A fitted model's guesses for known or invented materials (not first-principles results).

Calculations on amorphous H54Si24C22 at 1.766 g/cm³ with ML-r²SCAN+rVV10 (remark: a learned potential made the glass) yield an energy of formation of -0.1 eV atom⁻¹.

Calculations on non-crystalline Si–Ti–Sr–O (27.6 at.% Si, 4.4 at.% Ti, 2 at.% Sr and 66 at.% O) with ML-r²SCAN+rVV10 (remark: a learned potential made the glass) yield an energy of formation of -3.0 eV atom⁻¹.

With ML-DFT-r2SCAN, we obtain for a-NiW (atomic ratio Ni:W = 84:16) (remark: a learned potential made the glass) an energy of formation of 0.1 eV atom⁻¹.

With ML-r²SCAN+rVV10, we obtain for amorphous Ge56Pb21Se23 (remark: a learned potential made the glass) an energy of formation of -0.1 eV atom⁻¹.

Calculations on amorphous Ge46Sn32Cr17In5 oxide with ML-r²SCAN+rVV10 (remark: a learned potential made the glass) yield an energy of formation of -1.8 eV atom⁻¹.

Calculations on a-IrCo (atomic ratio Ir:Co = 84:16) with ML-DFT-r2SCAN (remark: a learned potential made the glass) yield an energy of formation of 0.2 eV atom⁻¹.

With ML-r²SCAN+rVV10, we obtain for non-crystalline Zr–Zn–Sn–Ti–O (12.8 at.% Zr, 9.5 at.% Zn, 9.1 at.% Sn, 5.1 at.% Ti and 63.5 at.% O) (remark: a learned potential made the glass) an energy of formation of -2.7 eV atom⁻¹.

With ML-r²SCAN+rVV10, we obtain for non-crystalline Ta–Ca–Al–O (19.8 at.% Ta, 7 at.% Ca, 6.7 at.% Al and 66.5 at.% O) (remark: a learned potential made the glass) an energy of formation of -3.2 eV atom⁻¹.

With ML-r²SCAN+rVV10, we obtain for amorphous Sb30As10P6S54 (remark: a learned potential made the glass) an energy of formation of -0.1 eV atom⁻¹.

Calculations on non-crystalline YB (atomic ratio Y:B = 45:55, ρ = 3.434 g/cm³) with ML-r²SCAN+rVV10 (remark: a learned potential made the glass) yield an energy of formation of 0.0 eV atom⁻¹.

With ML-r²SCAN+rVV10, we obtain for non-crystalline TaSbSeS (atomic ratio Ta:Sb:Se:S = 46:14:19:21) (remark: a learned potential made the glass) an energy of formation of -0.5 eV atom⁻¹.

With ML-r²SCAN+rVV10, we obtain for non-crystalline Zn–Ga–O (31.5 at.% Zn, 14.8 at.% Ga and 53.7 at.% O) (remark: a learned potential made the glass) an energy of formation of -1.7 eV atom⁻¹.

With ML-DFT-r2SCAN, we obtain for a-WZrTi (atomic ratio W:Zr:Ti = 55:36:9) (remark: a learned potential made the glass) an energy of formation of 0.3 eV atom⁻¹.

Calculations on amorphous Si79Zr21 oxynitride with 24% N with ML-r²SCAN+rVV10 (remark: a learned potential made the glass) yield an energy of formation of -2.6 eV atom⁻¹.

With ML-r²SCAN+rVV10, we obtain for non-crystalline SnAsTeSe (atomic ratio Sn:As:Te:Se = 10:23:8:59) (remark: a learned potential made the glass) an energy of formation of -0.1 eV atom⁻¹.

Calculations on non-crystalline In–Sn–Zn–Al–O (16.3 at.% In, 14.4 at.% Sn, 4.2 at.% Zn, 3 at.% Al and 62 at.% O) with ML-r²SCAN+rVV10 (remark: a learned potential made the glass) yield an energy of formation of -1.9 eV atom⁻¹.